Neural-network predictions for materials that may not exist

At the ML-r2SCAN level, the (10-14) surface of ScAuAl4Ge2 [R-3m] shows a workfunction of 4.2 eV.